Surrogate-model predictions

compound  method  work of separation (WoS) [J/m2]
cubic LaPb3(100) on a hexagonal close-packed osmium(10-11) substrate  estimated r²SCAN+rVV10  3.2
Pm-3m TiTc(100) on C2/m TaAs2(20-1)  estimated r²SCAN+rVV10  3.6